Estimates, from a fitted model

For each compound: ML-estimated energy gap [eV]; ML-estimated formation enthalpy [eV/at.]; ML-estimated bulk modulus [GPa]; ML-estimated ion-clamped dielectric constant
Ba<sub>4</sub>Nb<sub>2</sub>O<sub>11</sub>Si: 4.0 -3.26 89 3.8
Bi<sub>2</sub>TeSe<sub>1.9</sub>S<sub>0.1</sub>: 0.27 -0.25 41.4 24
P2Se3O14: 4.6 -1.22 33.9 2.9
KP4PtAuO14: 2.1 -1.86 36.7 3.2
K<sub>21</sub>Tl<sub>2.94</sub>Te<sub>12</sub>H<sub>0.06</sub>O<sub>16</sub>: 1.7 -1.36 20.3 3.8
K<sub>2</sub>CoH<sub>6</sub>: 3.3 -0.22 17.2 2.6
B<sub>0.9</sub>Ga<sub>0.1</sub>As: 1.8 -0.13 132 9
Ni0.4Fe1.6BP3O12: 3.3 -2.28 72 3.1
ordered CsTe<sub>0.5</sub>S<sub>1.5</sub> [Pnma]: 2.4 -0.89 13.1 4.2
TbGa3O6: 4.6 -2.68 163 3.6
SrBrI: 5.5 -2.24 25.4 3.7
GdN0.95P0.05: 1.2 -1.75 159 11
Ge<sub>0.99</sub>Si<sub>0.01</sub>O<sub>2</sub>: 4.8 -1.96 99 3.3
CsBi<sub>3</sub>Te<sub>5</sub>: 0.16 -0.38 25.6 22
CsHf<sub>1.6</sub>W<sub>0.4</sub>O<sub>6</sub>: 3.7 -3.01 109 3.7
Sr<sub>3</sub>In<sub>2</sub>Si<sub>2</sub>Cl<sub>6</sub>O<sub>31</sub>: 6.0 -1.08 36.0 2.6
Rb<sub>1.5</sub>Al<sub>0.5</sub>S<sub>5</sub>: 2.6 -0.84 15.7 4.0
ordered Mg<sub>0.5</sub>Zn<sub>0.5</sub>Se: 3.4 -1.17 57 5.0
MnInRbTe<sub>4</sub>: 0.9 -0.61 16.3 7.5
AgGaS1.95Se0.05: 2.6 -0.64 65 5.7
Nb3VAs6O25: 3.0 -1.90 45.8 3.7
CuSbBrS<sub>2</sub>: 1.4 -0.41 35.8 8
Pb<sub>0.9</sub>Sr<sub>0.1</sub>Se: 0.43 -0.64 51 20
BaZn<sub>2</sub>Te<sub>4</sub>Cd: 1.8 -0.87 34.0 7.4